TiS₂–monolayer SnSe₂ interface
functional: ML-r2SCAN+rVV10 with HSE06 band edges
remark: this method failed a lab check
barrier height Φ_Bn: 0.75 eV

Pt(111)–monolayer HfSe₂ interface
functional: ML-r2SCAN+rVV10
unrelaxed work of adhesion: 1.07 J/m^2

MgB₂O₄(001) surface (P4̄2m, tetragonal)
functional: ML-r2SCAN
ionization energy: 6.87 eV

F-43m NbFeSb(110) on Cmce LaOS(110), fit 2
functional: ML-r2SCAN+rVV10
remark: this method failed a lab check
ideal work of separation (W_sep): 1.64 J/m^2

Al₂Co₃O₆ (C2/m, monoclinic)
functional: ML-r2SCAN+U
effective mass (holes): 4.3 m_e

Ga₄La₃Si₂ (C2/m, monoclinic)
functional: ML-r2SCAN
shear modulus μ: 63 GPa

rhombohedral Ni₃C(101̄4) on a tetragonal CoPt(100) substrate
functional: ML-r2SCAN+rVV10
remark: this method failed a lab check
ideal work of separation (W_sep): 4.59 J/m^2

C₁₂H₁₇IO₃ (P1̄, triclinic)
functional: ML-r2SCAN+rVV10
enthalpy of formation: -0.22 eV atom⁻¹

HfSeS4 (P2/m)
functional: ML-r2SCAN+rVV10
effective mass (holes): 0.58 m_e

Ac₅As₄N (I4̄, tetragonal)
functional: ML-r2SCAN+rVV10
electron effective mass m*: 0.32 m_e

Ta2WSn (P42/mmc), (001) surface
functional: ML-r2SCAN
work function φ: 4.14 eV

VNb₂Sr₂PO₁₂ (C2/c, monoclinic)
functional: ML-r2SCAN
enthalpy of formation: -2.96 eV atom⁻¹

SrSiF6 (C2/c), (10-1) surface
functional: ML-r2SCAN+rVV10
ionization energy: 9.41 eV

IrNb₅B₄ (Pmmn, orthorhombic)
functional: ML-r2SCAN
estimated energy band gap: 0.00 eV

junction between NaTaO₃ and SrSnO₃ on a (001) NdGaO₃ substrate
functional: an ML model of a dielectric-dependent hybrid with spin–orbit coupling
remark: this method failed a lab check
CBO (second layer relative to the first layer): 0.02 eV

Ca0.5Pb0.5TiO3/BiGaO3 on NaSbO3(001)
functional: an ML model of a dielectric-dependent hybrid with spin–orbit coupling
remark: this method failed a lab check
CBO (second layer relative to the first layer): 0.65 eV